Cs2Pa6PbS1.8I16.2 — ML-estimated average volume per atom: 40.4 Å³